# ML estimates for materials that may not exist (not first-principles results)

## Na$_2$Se(111) (Fm-3m)/Ru(0001) (P6$_3$/mmc) interface
ML-r2SCAN+rVV10 results
remark: this method failed a lab check
work of separation (WoS): 1.04 J/m^2

## Cu(111) (Fm-3m)/Si$_2$CN$_4$(100) (Aea2) interface
ML-r2SCAN+rVV10 results
remark: this method failed a lab check
work of separation (WoS): 1.31 J/m^2

## P63/mmc Re(0001) on I4/mcm BaTe2(112), fit 2
ML-r2SCAN+rVV10 results
remark: this method failed a lab check
work of separation (WoS): 1.94 J/m^2

## FeNi(100) (P4/mmm)/Si(110) (Fd-3m) interface
ML-r2SCAN+rVV10 results
remark: this method failed a lab check
work of separation (WoS): 3.99 J/m^2

## Ta$_2$C(0001) (P-3m1)/SiC$_2$N$_4$(100) (Pn-3m) interface
ML-r2SCAN+rVV10 results
remark: this method failed a lab check
work of separation (WoS): 2.73 J/m^2

## P2/c InNbO4(110) on F-43m AlAs(110)
ML-r2SCAN+rVV10 results
remark: this method failed a lab check
work of separation (WoS): 1.29 J/m^2

## Ni(100) (Fm-3m)/Y$_2$C$_3$(110) (I-43d) interface
ML-r2SCAN+rVV10 results
remark: this method failed a lab check
work of separation (WoS): 3.16 J/m^2

## CdCl$_2$(0001) (R-3m)/NiWO$_4$(120) (P2/c) interface, fit 2
ML-r2SCAN+rVV10 results
remark: this method failed a lab check
work of separation (WoS): 0.26 J/m^2

## P21/m V2O5(001) on R-3c Al2O3(0001)
ML-r2SCAN+rVV10 results
remark: this method failed a lab check
work of separation (WoS): 0.61 J/m^2

## Tl(0001) (P6$_3$/mmc)/Cu(111) (Fm-3m) interface
ML-r2SCAN+rVV10 results
remark: this method failed a lab check
work of separation (WoS): 1.80 J/m^2

## YScO$_3$(100) (Pnma)/La$_2$BiO$_2$(101) (I4/mmm) interface
ML-r2SCAN+rVV10 results
remark: this method failed a lab check
work of separation (WoS): 1.24 J/m^2

## C2/m NbSb2(20-1) on Fm-3m PbTe(100)
ML-r2SCAN+rVV10 results
remark: this method failed a lab check
work of separation (WoS): 0.57 J/m^2

## ThIr$_5$(10-10) (P6/mmm)/La$_2$Si$_2$O$_7$(001) (P2$_1$/c) interface
ML-r2SCAN+rVV10 results
remark: this method failed a lab check
work of separation (WoS): 1.75 J/m^2

## ScAlN$_2$(100) (Pmc2$_1$) [wurtzite (11-20)]/CaF$_2$(111) (Fm-3m) interface
ML-r2SCAN+rVV10 results
remark: this method failed a lab check
work of separation (WoS): 1.13 J/m^2

## TaC(100) (Fm-3m)/ScNbO$_4$(110) (P2/c) interface, fit 2
ML-r2SCAN+rVV10 results
remark: this method failed a lab check
work of separation (WoS): 1.24 J/m^2

## Y$_3$Ge$_5$(011) (Fdd2)/GeO$_2$(110) (P4$_2$/mnm) interface
ML-r2SCAN+rVV10 results
remark: this method failed a lab check
work of separation (WoS): 1.56 J/m^2

## P63/mmc Re(0001) on R3c Ag3AsS3(11-20)
ML-r2SCAN+rVV10 results
remark: this method failed a lab check
work of separation (WoS): 2.45 J/m^2

## Pb(100) (Fm-3m)/HgF$_2$(110) (Fm-3m) interface
ML-r2SCAN+rVV10 results
remark: this method failed a lab check
work of separation (WoS): 1.65 J/m^2

## Ti$_5$Al$_2$C$_3$(0001) (R-3m)/Zr$_5$Si$_3$(10-10) (P6$_3$/mcm) interface
ML-r2SCAN+rVV10 results
remark: this method failed a lab check
work of separation (WoS): 4.01 J/m^2

## Pm-3m TmIn3(100) on P-3m1 SrZn2P2(10-11)
ML-r2SCAN+rVV10 results
remark: this method failed a lab check
work of separation (WoS): 0.97 J/m^2

## ZnGeAs$_2$(110) (I-42d)/ScNbO$_4$(110) (P2/c) interface
ML-r2SCAN+rVV10 results
remark: this method failed a lab check
work of separation (WoS): 0.64 J/m^2

## Nb$_3$B$_4$(001) (Immm)/ScPO$_4$(110) (I4$_1$/amd) interface
ML-r2SCAN+rVV10 results
remark: this method failed a lab check
work of separation (WoS): 1.54 J/m^2

## Al(100) (Fm-3m)/BaSnO$_3$(100) (Pm-3m) interface, fit 3
ML-r2SCAN+rVV10 results
remark: this method failed a lab check
work of separation (WoS): 2.31 J/m^2

## LaB$_6$(111) (Pm-3m)/V$_3$S(110) (I-42m) interface
ML-r2SCAN+rVV10 results
remark: this method failed a lab check
work of separation (WoS): 2.22 J/m^2

## Ni$_3$P(110) (I-4)/Ge(111) (Fd-3m) interface, fit 4
ML-r2SCAN+rVV10 results
remark: this method failed a lab check
work of separation (WoS): 2.09 J/m^2

## TaN(11-20) (P-62m)/La$_2$O$_3$(0001) (P-3m1) interface
ML-r2SCAN+rVV10 results
remark: this method failed a lab check
work of separation (WoS): 1.32 J/m^2

## LiBr(100) (Fm-3m)/Lu$_2$Si$_2$O$_7$(110) (C2/m) interface
ML-r2SCAN+rVV10 results
remark: this method failed a lab check
work of separation (WoS): 0.69 J/m^2

## C(111) (Fd-3m)/ZnSnP$_2$(101) (I-42d) interface
ML-r2SCAN+rVV10 results
remark: this method failed a lab check
work of separation (WoS): 2.85 J/m^2

## ZrSi$_2$(010) (Cmcm)/Ga$_2$O(110) (Pn-3m) interface
ML-r2SCAN+rVV10 results
remark: this method failed a lab check
work of separation (WoS): 2.17 J/m^2

## P3121 BeF2(10-10) on Fm-3m NiO(100)
ML-r2SCAN+rVV10 results
remark: this method failed a lab check
work of separation (WoS): 1.26 J/m^2

## Fm-3m SrTe(100) on Pnnm RuSb2(101)
ML-r2SCAN+rVV10 results
remark: this method failed a lab check
work of separation (WoS): 0.74 J/m^2

## P63/mmc Tl(10-10) on P4/nmm PrOI(001)
ML-r2SCAN+rVV10 results
remark: this method failed a lab check
work of separation (WoS): 0.24 J/m^2